Surrogate-model predictions

| Compound | Theory | Remark | Work of separation [J/m²] |
|---|---|---|---|
| GaP(110) on AlInP$_2$(100) [zincblende (110)] | ML-r2SCAN+rVV10 | - | 2.14 |
| CuSe$_2$(101) on SnO(001) | ML-r2SCAN+rVV10 | this method failed a lab check: work of separation | 0.27 |
| Ti$_2$N(210) on rhombohedral Ga$_2$O$_3$(01$\bar{1}$2) | ML-r2SCAN+rVV10 | this method failed a lab check: work of separation | 3.24 |
| SiGe(110) on Pb$_2$ZrTiO$_6$(110) [perovskite (100)] | ML-r2SCAN+rVV10 | - | 1.14 |
| TaRu(101) on ZrMo$_2$(110) | ML-r2SCAN+rVV10 | - | 4.88 |
| Pm-3m ScRh3(111) on P6222 NbGe2(0001) | ML-r2SCAN+rVV10 | - | 4.47 |
| P63/mmc AuSn(10-10) on P4/mmm Ba2Nb5O9(001) | ML-r2SCAN+rVV10 | - | 1.05 |
| ThNi$_2$(10$\bar{1}$0) on Hf$_3$Al$_3$C$_5$(0001) | ML-r2SCAN+rVV10 | - | 3.83 |
| hexagonal Co(10$\bar{1}$1) on ZnV$_2$O$_6$(001) | ML-r2SCAN+rVV10 | this method failed a lab check: work of separation | 1.68 |
| PbSe(110) on ZnSnSb$_2$(110) | ML-r2SCAN+rVV10 | - | 0.87 |
| Cmcm ZrSi2(010) on R-3m Sb(0001) | ML-r2SCAN+rVV10 | - | 1.6 |
| Cr$_2$AlC(0001) on WC(10$\bar{1}$0) | ML-r2SCAN+rVV10 | - | 5.9 |